Rough figures, taken from calculations and perturbed at random

Within approximate HSE06, a complex of the As-on-Si substitution and S substituting for C at nearest-neighbour separation in 4H-SiC is found to have a transition level above valence band (+3/+2) of 1.29 eV. Within approximate HSE06, F on O's site next to N on O's site in sinoite (Si2N2O) is found to have a stabilization energy of the pair in F_O(+1) + N_O(0) → F_O–N_O(+1) of 0.08 eV. Within approximate HSE06, the N-on-O substitution paired with an interstitial H atom at nearest-neighbour distance in θ-Al2O3 is found to have an energy released by the reaction N_O(+1) + H_i(+1) → N_O–H_i(+2) of -0.46 eV. Be on the Ga site next to a Cl atom occupying an O site in beta-Ga2O3 (space group C2/m) was studied in approximate HSE06, where its +2/+1 level, VBM-referenced equals 0.25 eV.